Values estimated by a neural network for known or invented materials.

We ran ML-r²SCAN+rVV10 on single-layer GeSe/PdTe₂ and found that its unrelaxed separation energy per unit area is 0.39 J m-2.

We ran ML-r²SCAN on a (100) slab of orthorhombic Fe₂ScSi₂ [#57] and found that its surface energy is 2.13 J m-2.

When a P-site vacancy in orthorhombic Ga₁₂CdCs₄Sb₆P₄ [#29] is calculated with ML-DD-RSH-CAM (remark: further charges may be stable), the (+/0) thermodynamic transition level above the valence band edge is 0.44 eV.

We ran ML-r²SCAN on amorphous Sb₄₅Ge₂₈Te₂₄Se₃ (remark: a learned potential made the glass) and found that its static dielectric constant is 38.7.